Estimated by a model fitted to DFT

At the estimated HSE06 level, the As_O–Cu_i center in monoclinic hafnium dioxide shows a binding energy (positive if they attract) (As_O(-1) + Cu_i(+1) → As_O–Cu_i(0)) of 1.05 eV.
At the ML-HSE06 level, the Be_Al–Fe_Al center in 2H-aluminium nitride shows a binding energy (positive if they attract) (between neutral defects) of 0.29 eV.
At the estimated HSE06 level, substitutional Ti on the Ga site complexed with the vanadium interstitial in β-gallia (C2/m) shows a binding energy (positive if they attract) (Ti_Ga(+1) + vanadium_i(+3) → Ti_Ga–vanadium_i(+4)) of -1.08 eV.
At the ML-estimated HSE06 level, C on Ge's site next to Sb on Ge's site in diamond-cubic Ge (Fd-3m) shows a binding energy (positive if they attract) (Fermi level at the valence band's top) of -0.05 eV.
At the estimated HSE06 level, Ga on P's site next to interstitial Mn in zinc-blende InP (F-43m) shows a binding energy (positive if they attract) (Ga_P(-1) + Mn_i(0) → Ga_P–Mn_i(-1)) of 1.11 eV.
According to estimated HSE06, the Be_Hf–Ga_Zr center in ordered Hf0.5Zr0.5O2 (Pc) (an ordered alloy) has a binding energy (positive if they attract) (Fermi level at the host's own trapped hole's level) of 1 eV.
At the ML-HSE06 level, the Pd_Si–Co_i center in diamond cubic elemental silicon (Fd-3m) shows a binding energy (positive if they attract) (between neutral defects) of 1.2 eV.
According to ML-HSE06, B on Si's site next to Be on C's site in 4H-SiC (P63mc) has a binding energy (positive if they attract) (B_Si(-1) + Be_C(+1) → B_Si–Be_C(0)) of 1.93 eV.
According to ML-HSE06, the H_i–K_i center in zirconium(IV) silicate (I41/amd) has a binding energy (positive if they attract) (between neutral defects) of 3.46 eV.
According to surrogate HSE06, the Ga_O–Mg_Zr center in monoclinic zirconium oxide has a binding energy (positive if they attract) (between neutral defects) of 4.92 eV.
At the ML-HSE06 level, Cu on Si's site next to Zr on Si's site in alpha-quartz SiO2 (P3221) shows a binding energy (positive if they attract) (Cu_Si(+1) + Zr_Si(0) → Cu_Si–Zr_Si(+1)) of 0.63 eV.
According to ML-estimated HSE06, Si on B's site next to Ta on B's site in h-BN (P63/mmc) has a binding energy (positive if they attract) (Si_B(+1) + Ta_B(+1) → Si_B–Ta_B(+2)) of -0.33 eV.
According to ML-predicted HSE06, the Na_Ga–Ti_Ga center in zinc blende gallium(III) antimonide has a binding energy (positive if they attract) (Na_Ga(-2) + Ti_Ga(+1) → Na_Ga–Ti_Ga(-1)) of 0.5 eV.
At the estimated HSE06 level, the Ge_In–Fe_i center in indium gallium zinc oxide (P2/m) (an ordered alloy) shows a binding energy (positive if they attract) (Ge_In(+1) + Fe_i(+1) → Ge_In–Fe_i(+2)) of -0.21 eV.
At the ML-predicted HSE06 level, the H_i–Ni_i center in wurtzite gallium mononitride shows a binding energy (positive if they attract) (Fermi level at the valence band's top) of -0.9 eV.
At the ML-predicted HSE06 level, Ca on Si's site next to Si on N's site in beta-Si3N4 (P63/m) shows a binding energy (positive if they attract) (Ca_Si(+1) + Si_N(+2) → Ca_Si–Si_N(+3)) of 6.42 eV.